Surrogate-model predictions

θ-Al2O3 (C2/m), C on O's site next to C on O's site by ML-estimated hybrid DFT (HSE06) → binding energy (positive if they attract) (C_O(-1) + C_O(0) → C_O–C_O(-1)) 2.42 eV
α-quartz silica, Li incorporated on the Si sublattice adjacent to As incorporated on the Si sublattice by ML-estimated hybrid DFT (HSE06) → binding energy (positive if they attract) (As_Si(+1) + Li_Si(-1) → As_Si–Li_Si(0)) 2.07 eV
BN (F-43m), F on N's site next to interstitial Mn by surrogate hybrid DFT (HSE06) → binding energy (positive if they attract) (F_N(0) + Mn_i(0) → F_N–Mn_i(0)) 2.37 eV
monoclinic hafnium oxide, Zr incorporated on the Hf sublattice adjacent to Mo incorporated on the Hf sublattice by surrogate hybrid DFT (HSE06) → binding energy (positive if they attract) (Mo_Hf(-3) + Zr_Hf(0) → Mo_Hf–Zr_Hf(-3)) 0.05 eV
wurtzite GaN (P63mc), Ge on Ga's site next to K on Ga's site by surrogate hybrid DFT (HSE06) → binding energy (positive if they attract) (Fermi level at the conduction band's bottom) 1.02 eV
monoclinic InGaZnO₄ (IGZO) (P2/m, #10), W incorporated on the Ga sublattice adjacent to Ag incorporated on the Zn sublattice, ordered alloy structure by surrogate hybrid DFT (HSE06) → binding energy (positive if they attract) (Ag_Zn(-1) + W_Ga(+2) → Ag_Zn–W_Ga(+1)) 0.79 eV
hafnon (hafnium silicate), interstitial Cl atom adjacent to Al incorporated on the Si sublattice by ML-hybrid DFT (HSE06) → binding energy (positive if they attract) (Al_Si(0) + Cl_i(+2) → Al_Si–Cl_i(+2)) 1.15 eV
4H-silicon carbide, interstitial N atom adjacent to Sb incorporated on the Si sublattice by estimated hybrid DFT (HSE06) → binding energy (positive if they attract) (between neutral defects) 1.58 eV
Si (silicon), interstitial Mn atom adjacent to a substitutional Se impurity by ML-hybrid DFT (HSE06) → binding energy (positive if they attract) (between neutral defects) 1.05 eV
wurtzite beryllium oxide (P6₃mc, #186), Be vacancy defect adjacent to Nb incorporated on the Be sublattice by ML-hybrid DFT (HSE06) → binding energy (positive if they attract) (Nb_Be(+3) + v_Be(-1) → Nb_Be–v_Be(+2)) 2.45 eV
beta-Si3N4 (P63/m), La on Si's site next to interstitial K by ML-hybrid DFT (HSE06) → binding energy (positive if they attract) (between neutral defects) 5.25 eV
zinc-blende InP (F-43m), F on P's site next to interstitial F by surrogate hybrid DFT (HSE06) → binding energy (positive if they attract) (Fermi level at the conduction band's bottom) 1.31 eV
anatase (titanium dioxide), P incorporated on the O sublattice adjacent to Al incorporated on the Ti sublattice by ML-hybrid DFT (HSE06) → binding energy (positive if they attract) (Fermi level at the host's own trapped hole's level) 1.36 eV
monoclinic ZrO2 (P21/c), Ga on Zr's site next to Sn on Zr's site by ML-predicted hybrid DFT (HSE06) → binding energy (positive if they attract) (Fermi level at the conduction band's bottom) 0.04 eV
zircon-type ZrSiO₄, interstitial Li atom adjacent to La incorporated on the Si sublattice by ML-hybrid DFT (HSE06) → binding energy (positive if they attract) (La_Si(+1) + Li_i(+1) → La_Si–Li_i(+2)) 0.28 eV
C (Fd-3m), Si on C's site next to interstitial Fe by estimated hybrid DFT (HSE06) → binding energy (positive if they attract) (Si_C(0) + Fe_i(+1) → Si_C–Fe_i(+1)) 0.13 eV
zinc-blende ZnSe (F-43m), S on Se's site next to interstitial Ni by ML-predicted hybrid DFT (HSE06) → binding energy (positive if they attract) (S_Se(0) + Ni_i(0) → S_Se–Ni_i(0)) 0.18 eV
GaSb (gallium antimonide), interstitial Cr atom adjacent to Li incorporated on the Ga sublattice by surrogate hybrid DFT (HSE06) → binding energy (positive if they attract) (Li_Ga(-2) + Cr_i(+1) → Li_Ga–Cr_i(-1)) 0.76 eV
β-gallium oxide (C2/m, #12), Si incorporated on the Ga sublattice adjacent to K incorporated on the Ga sublattice by ML-estimated hybrid DFT (HSE06) → binding energy (positive if they attract) (K_Ga(+1) + Si_Ga(+1) → K_Ga–Si_Ga(+2)) 0.3 eV
ZnO (zinc oxide), O self-interstitial adjacent to N incorporated on the O sublattice by ML-predicted hybrid DFT (HSE06) → binding energy (positive if they attract) (N_O(0) + O_i(+1) → N_O–O_i(+1)) 1.39 eV
bixbyite indium oxide, Sc incorporated on the In sublattice adjacent to Ga incorporated on the In sublattice by ML-hybrid DFT (HSE06) → binding energy (positive if they attract) (Ga_In(0) + Sc_In(+1) → Ga_In–Sc_In(+1)) 0.17 eV
rutile GeO2 (P42/mnm), Na on Ge's site next to a vacancy of O by estimated hybrid DFT (HSE06) → binding energy (positive if they attract) (Na_Ge(0) + v_O(+2) → Na_Ge–v_O(+2)) 1.57 eV
rhombohedral perovskite lanthanum aluminate, interstitial F atom adjacent to Cd incorporated on the La sublattice by ML-predicted hybrid DFT (HSE06) → binding energy (positive if they attract) (Cd_La(-1) + F_i(0) → Cd_La–F_i(-1)) 0.45 eV
2H-MoS2 (P63/mmc), Mg on Mo's site next to Si on Mo's site by ML-hybrid DFT (HSE06) → binding energy (positive if they attract) (Mg_Mo(-2) + Si_Mo(-1) → Mg_Mo–Si_Mo(-3)) -0.06 eV
AlN (aluminum nitride), Sn incorporated on the Al sublattice adjacent to Ge incorporated on the Al sublattice by surrogate hybrid DFT (HSE06) → binding energy (positive if they attract) (Ge_Al(+1) + Sn_Al(+1) → Ge_Al–Sn_Al(+2)) -0.55 eV
rutile tin dioxide (P4₂/mnm, #136), Mn incorporated on the Sn sublattice adjacent to Fe incorporated on the Sn sublattice by estimated hybrid DFT (HSE06) → binding energy (positive if they attract) (Fe_Sn(0) + Mn_Sn(0) → Fe_Sn–Mn_Sn(0)) 0.22 eV
GaAs (gallium arsenide), Si incorporated on the Ga sublattice adjacent to Se incorporated on the As sublattice by ML-predicted hybrid DFT (HSE06) → binding energy (positive if they attract) (between neutral defects) -0.1 eV
sinoite (disilicon dinitride oxide), Na incorporated on the Si sublattice adjacent to a N-on-O antisite defect by ML-predicted hybrid DFT (HSE06) → binding energy (positive if they attract) (N_O(-1) + Na_Si(-3) → N_O–Na_Si(-4)) -2.04 eV
zincblende Si₀.₅Ge₀.₅ (F-43m, #216), interstitial H atom adjacent to Au incorporated on the Ge sublattice, ordered alloy structure by ML-estimated hybrid DFT (HSE06) → binding energy (positive if they attract) (between neutral defects) 1.44 eV
CdTe (cadmium telluride), P incorporated on the Te sublattice adjacent to Ag incorporated on the Cd sublattice by surrogate hybrid DFT (HSE06) → binding energy (positive if they attract) (Fermi level at mid-gap) -0.32 eV
ZnTe (F-43m), Al on Zn's site next to interstitial F by ML-predicted hybrid DFT (HSE06) → binding energy (positive if they attract) (Fermi level at mid-gap) 0.58 eV
monoclinic ordered Hf₀.₅Zr₀.₅O₂ (Pc, #7), interstitial Mn atom adjacent to Mg incorporated on the Hf sublattice, ordered alloy structure by surrogate hybrid DFT (HSE06) → binding energy (positive if they attract) (Mg_Hf(-2) + Mn_i(+3) → Mg_Hf–Mn_i(+1)) 2.14 eV